cubic PtSe3Sr4 (space group Pm-3m) / ML-r2SCAN+rVV10 / rigidity modulus 28.7 GPa
monoclinic FMoO4Tm (space group C2/m), iodine replacing oxygen (I_O) / ML-HSE06 (remark: further charges may be stable; 4f levels left out) / (0/+1) thermodynamic transition level above the valence band edge 3.62 eV
IrGa on a GaN(10-10) substrate / ML-r²SCAN / interface energy per unit area 1.24 J/m2
hexagonal Al2Cs3F9 (space group P63/mmc) / ML-r²SCAN / ion-clamped dielectric constant 2.08
LaPt2(111) (Fd-3m)/Rb2Te(111) (Fm-3m) interface / ML-r2SCAN+rVV10 with HSE06 band edges (remark: this method failed a lab check) / ΦBn 0.00 eV
monolayer WSSe (S side down) on Ti2CCl2 / ML-r2SCAN+rVV10 / unrelaxed work of separation W_sep 0.29 J/m2
hexagonal C2SiZr3 (space group P63/mmc) / ML-r²SCAN / predicted energy gap 0.00 eV
amorphous Fe–Ni–B–P (24 at.% Fe, 7 at.% Ni, 11 at.% B and 58 at.% P) / ML-r²SCAN (remark: a learned potential made the glass; the modulus is about 15% above a fully relaxed glass's) / E 126 GPa
Sr2PtSbN (space group P4/mmm) / ML-r2SCAN+rVV10 / bulk modulus B0 69 GPa
Yb2ScTaO6 (space group P21/c) / ML-HSE06 / predicted energy gap 1.58 eV
monoclinic Au4CaMg (space group C2/m) / ML-r2SCAN+rVV10 / bulk modulus B0 88 GPa
triclinic K6ScSe7YZn (space group P-1) / ML-r2SCAN+rVV10 / hole effective mass mp* 2.88 mₑ
Pm-3n Nb3Ge(111) on F-43m BN(110) / ML-r2SCAN+rVV10 with HSE06 band edges (remark: this method failed a lab check) / ΦBn 2.86 eV
TaN(100) (Fm-3m)/CuAlO2(11-20) (P63/mmc) interface / ML-r2SCAN+rVV10 with HSE06 band edges (remark: this method failed a lab check) / ΦBn 1.24 eV
amorphous ZnZrBiOx (Zn:Zr:Bi = 39:38:23) / ML-r2SCAN with HSE06's shift (remark: a learned potential made the glass; this method failed a lab check) / predicted optical band gap (Tauc) 3.77 eV
tetragonal As8Ga6MgSi(104) surface (space group P-421m) / ML-r²SCAN / ionisation energy 5.21 eV
amorphous Si65Ge12S23 / ML-r²SCAN (remark: a learned potential made the glass) / static relative permittivity 12.7
film of HfTi on a-HfO2 / ML-r²SCAN (remark: a learned potential made the glass; this method failed a lab check) / Φm,eff 3.55 eV
cubic Cu2Ni6Y3(100) surface (space group Im-3m) / ML-r²SCAN / electron work function 3.38 eV
Bi2Te3 (space group R-3m), Bi migration by the interstitial mechanism, charge: 3, path: the easiest / ML-HSE06 on a learned potential's paths / Em 1.07 eV
Sc5Mo2 (space group I4/mmm) / ML-r²SCAN / bulk modulus B0 73 GPa
orthorhombic LiNi2Si4 (space group Pmmn) / ML-r²SCAN / direction-averaged coefficient of linear thermal expansion (CLTE) at 300 K 12.3 ppm/°C
1L-α-In2Se3 (octahedral In down) supported on ZrSiS / ML-r2SCAN+rVV10 with HSE06 band edges (remark: this method failed a lab check) / ΦBn -0.18 eV
Pnma TiSi(210) on R-3c NdAlO3(0001) / ML-r2SCAN+rVV10 with HSE06 band edges (remark: this method failed a lab check; 4f levels left out) / ΦBn 1.33 eV
rhombohedral AgFe (space group R-3m) / ML-r²SCAN / formation enthalpy 0.22 eV per atom
1L-MoSSe (S side down) supported on In(101) / ML-r2SCAN+rVV10 with HSE06 band edges (remark: this method failed a lab check) / ΦBn 0.18 eV
MgNiCo2O6 (space group P-1) / ML-r²SCAN / rigidity modulus 77 GPa
monolayer PdS2 on NbS2 / ML-r2SCAN+rVV10 with HSE06 band edges (remark: this method failed a lab check) / ΦBn 1.66 eV
film of crystalline V3Ta on a-HfO2, with 4.5 interfacial O atoms per nm² / ML-r²SCAN (remark: a learned potential made the glass; this method failed a lab check) / Φm,eff 3.88 eV
1L-Sb2Te3 supported on PtTe / ML-r2SCAN+rVV10 with HSE06 band edges (remark: this method failed a lab check) / ΦBn 0.24 eV
tetragonal Ba6CeGe2I4O14(110) surface (space group P42/n), from the bulk band edges / ML-HSE06 / ionisation energy 5.18 eV
In0.1875Ga0.8125Sb/InAs0.625P0.375 heterojunction, coherently strained to (110)-oriented InAs / ML-HSE06+SOC (remark: this method failed a lab check) / barrier height for electrons going from the first layer to the second layer -0.76 eV